Surrogate-model predictions

* ferroelectric orthorhombic hafnium oxide, Al-for-Hf substitution next to a Te-for-O substitution (Al_{Hf}–Te_{O}): ML-HSE06 binding energy (Fermi level in the middle of the gap, isolated defects minus complex) 1.33 eV
* cubic Sc2O3 (Ia-3), Ga on Sc's site next to Te on O's site: surrogate HSE06 binding energy ((Ga_{Sc}–Te_{O})⁺⁴ formed from Ga_{Sc}⁰ + Te_{O}⁺⁴, isolated defects minus complex) 1.43 eV
* ordered Hf0.5Zr0.5O2 (Pc, No. 7), Be-for-Hf substitution next to a Si-for-Zr substitution (Be_{Hf}–Si_{Zr}), an ordered alloy: estimated HSE06 binding energy ((Be_{Hf}–Si_{Zr})⁺¹ formed from Be_{Hf}⁰ + Si_{Zr}⁺¹, isolated defects minus complex) 1.21 eV
* α-Al2O3 (R-3c), Be on Al's site next to Na on Al's site: ML-estimated HSE06 binding energy ((Be_{Al}–Na_{Al})⁻¹ formed from Be_{Al}⁻¹ + Na_{Al}⁰, isolated defects minus complex) 1.17 eV
* c-boron nitride, C-for-N substitution next to a Sn-for-B substitution (C_{N}–Sn_{B}): ML-predicted HSE06 binding energy ((C_{N}–Sn_{B})⁰ formed from C_{N}⁻¹ + Sn_{B}⁺¹, isolated defects minus complex) 1.25 eV
* IGZO (InGaZnO4) (P2/m, No. 10), Li-for-Ga substitution next to a Mn-for-In substitution (Li_{Ga}–Mn_{In}), an ordered alloy: ML-HSE06 binding energy ((Li_{Ga}–Mn_{In})⁻² formed from Li_{Ga}⁻² + Mn_{In}⁰, isolated defects minus complex) 0.02 eV
* 2H-WSe2 (P63/mmc), F on Se's site next to Sr on W's site: ML-HSE06 binding energy (neutral defects, isolated defects minus complex) 2.53 eV
* MgO (Fm-3m), Ge on Mg's site next to N on O's site: ML-estimated HSE06 binding energy ((Ge_{Mg}–N_{O})⁺¹ formed from Ge_{Mg}⁺² + N_{O}⁻¹, isolated defects minus complex) 2.36 eV
* 2H-tungsten disulfide (P6_3/mmc, No. 194), Mo-for-W substitution next to a Ti-for-W substitution (Mo_{W}–Ti_{W}): estimated HSE06 binding energy (Fermi level at the valence band maximum, isolated defects minus complex) -0.13 eV
* cuprite cuprous oxide, Hf-for-Cu substitution next to an I-for-O substitution (Hf_{Cu}–I_{O}): ML-predicted HSE06 binding energy (neutral defects, isolated defects minus complex) 1.41 eV
* β-gallium oxide, Hf-for-Ga substitution next to a Ni interstitial defect (Hf_{Ga}–Ni_{i}): ML-HSE06 binding energy ((Hf_{Ga}–Ni_{i})⁺³ formed from Hf_{Ga}⁺¹ + Ni_{i}⁺², isolated defects minus complex) -0.95 eV
* gallium nitride (GaN), Li interstitial defect next to interstitial N (Li_{i}–N_{i}): estimated HSE06 binding energy ((Li_{i}–N_{i})⁺² formed from Li_{i}⁺¹ + N_{i}⁺¹, isolated defects minus complex) -0.36 eV
* aluminum nitride (AlN), I-for-N substitution next to a Zr-for-Al substitution (I_{N}–Zr_{Al}): ML-HSE06 binding energy ((I_{N}–Zr_{Al})⁺² formed from I_{N}⁺¹ + Zr_{Al}⁺¹, isolated defects minus complex) 0.39 eV
* C (Fd-3m), As on C's site next to interstitial Na: ML-HSE06 binding energy ((As_{C}–Na_{i})⁻¹ formed from As_{C}⁰ + Na_{i}⁺¹ + 2 e⁻, isolated defects minus complex) 1.91 eV
* cadmium telluride (CdTe), Be-for-Cd substitution next to a Zn-for-Cd substitution (Be_{Cd}–Zn_{Cd}): ML-HSE06 binding energy ((Be_{Cd}–Zn_{Cd})⁰ formed from Be_{Cd}⁰ + Zn_{Cd}⁰, isolated defects minus complex) 0.04 eV
* β-silicon nitride, P-for-Si substitution next to interstitial Si (P_{Si}–Si_{i}): ML-predicted HSE06 binding energy ((P_{Si}–Si_{i})⁻² formed from P_{Si}⁻¹ + Si_{i}⁻¹, isolated defects minus complex) 3.42 eV
* zinc-blende GaAs (F-43m), Ta on Ga's site next to interstitial O: ML-predicted HSE06 binding energy ((Ta_{Ga}–O_{i})⁺¹ formed from Ta_{Ga}⁺¹ + O_{i}⁰, isolated defects minus complex) 0.28 eV
* hexagonal La2O3 (P-3m1), Mn on La's site next to Si on La's site: surrogate HSE06 binding energy (neutral defects, isolated defects minus complex) 2.64 eV
* α-quartz silica (P3_221, No. 154), Li-for-Si substitution next to a K interstitial defect (Li_{Si}–K_{i}): surrogate HSE06 binding energy ((Li_{Si}–K_{i})⁺¹ formed from Li_{Si}⁰ + K_{i}⁺¹, isolated defects minus complex) 1.83 eV
* indium phosphide (InP), Na-for-In substitution next to an O-for-P substitution (Na_{In}–O_{P}): ML-predicted HSE06 binding energy ((Na_{In}–O_{P})⁻¹ formed from Na_{In}⁻² + O_{P}⁺¹, isolated defects minus complex) 1.66 eV
* 3C-SiC (F-43m), B on C's site next to Mg on Si's site: ML-predicted HSE06 binding energy ((B_{C}–Mg_{Si})⁺¹ formed from B_{C}⁰ + Mg_{Si}⁺¹, isolated defects minus complex) 1.68 eV
* zinc oxide (ZnO), Zr-for-Zn substitution next to a Co interstitial defect (Zr_{Zn}–Co_{i}): ML-estimated HSE06 binding energy ((Zr_{Zn}–Co_{i})⁺³ formed from Zr_{Zn}⁺² + Co_{i}⁺¹, isolated defects minus complex) -1.09 eV
* diamond-cubic Ge (Fd-3m), Ag on Ge's site next to C on Ge's site: ML-predicted HSE06 binding energy ((Ag_{Ge}–C_{Ge})⁰ formed from Ag_{Ge}⁰ + C_{Ge}⁰, isolated defects minus complex) 0.6 eV
* bixbyite indium oxide, C-for-O substitution next to a K interstitial defect (C_{O}–K_{i}): ML-predicted HSE06 binding energy (Fermi level at the host's own trapped hole's level, isolated defects minus complex) -1.76 eV
* quartz-type germanium dioxide, In-for-Ge substitution next to a Mg-for-Ge substitution (In_{Ge}–Mg_{Ge}): surrogate HSE06 binding energy ((In_{Ge}–Mg_{Ge})⁺¹ formed from In_{Ge}⁰ + Mg_{Ge}⁺¹, isolated defects minus complex) 1.8 eV
* gallium phosphide (GaP), Zr-for-Ga substitution next to a Na interstitial defect (Zr_{Ga}–Na_{i}): ML-HSE06 binding energy ((Zr_{Ga}–Na_{i})⁰ formed from Zr_{Ga}⁻¹ + Na_{i}⁺¹, isolated defects minus complex) 0.66 eV
* zincblende zinc sulfide (F-43m, No. 216), Fe-for-Zn substitution next to a P-for-S substitution (Fe_{Zn}–P_{S}): ML-HSE06 binding energy ((Fe_{Zn}–P_{S})⁺¹ formed from Fe_{Zn}⁰ + P_{S}⁺¹, isolated defects minus complex) 0.72 eV
* silicon (Si), substitutional Pd impurity next to a F interstitial defect (Pd_{Si}–F_{i}): ML-predicted HSE06 binding energy (Fermi level in the middle of the gap, isolated defects minus complex) 0.81 eV
* monoclinic zirconia, P-for-O substitution next to an O-site vacancy (P_{O}–V_{O}): surrogate HSE06 binding energy ((P_{O}–V_{O})⁺⁷ formed from P_{O}⁺⁵ + V_{O}⁺², isolated defects minus complex) -0.79 eV
* bixbyite yttrium oxide, Hf-for-Y substitution next to a C interstitial defect (Hf_{Y}–C_{i}): ML-predicted HSE06 binding energy (neutral defects, isolated defects minus complex) 2.29 eV
* zircon-type hafnium silicate, As-for-O substitution next to an Y-for-Hf substitution (As_{O}–Y_{Hf}): ML-predicted HSE06 binding energy ((As_{O}–Y_{Hf})⁻¹ formed from As_{O}⁰ + Y_{Hf}⁻¹, isolated defects minus complex) 0.04 eV
* zinc-blende SiGe (F-43m), Bi on Si's site next to Zn on Ge's site, an ordered alloy: ML-HSE06 binding energy ((Bi_{Si}–Zn_{Ge})⁻¹ formed from Bi_{Si}⁺¹ + Zn_{Ge}⁻², isolated defects minus complex) 1 eV